Surrogate-model predictions

Formula  Functional  Remark  Ideal work of separation [J/m^2]
CdS(0001)A [P6₃mc] with a SrMg₂Sb₂(0001) [P3̄m1] overlayer  ML-estimated r2SCAN+rVV10  -  0.8
TaB(001) [Cmcm] with a HoRh(100) [Pm3̄m] overlayer  ML-estimated r2SCAN+rVV10  -  4.68
P213 PtAl(100) on Pnma Co2Si(001)  ML-estimated r2SCAN+rVV10  -  3.2
TiGa₃(101) [I4/mmm] with a HfSi(210) [Pnma] overlayer  ML-estimated r2SCAN+rVV10  -  2.57
Fd-3m TiW(100) [bcc (100)] on R-3m YOF(0001)  ML-estimated r2SCAN+rVV10  this method failed a lab check: work of separation  1.05
CdSiAs₂(101) [I4̄2d] with a ScAl₃(110) [Pm3̄m] overlayer  ML-estimated r2SCAN+rVV10  this method failed a lab check: work of separation  1.36
P4/mmm FePt(101) on Pm-3m Pd3Sn(110)  ML-estimated r2SCAN+rVV10  -  2.86
Sn(110) [I4₁/amd] with a Ni₃N(112̄1) [P6₃22] overlayer  ML-estimated r2SCAN+rVV10  -  2.73